crystal, space group, theory, hole mass [m_e]
TcSe2O2F8, C2/c, ML-r2SCAN, 33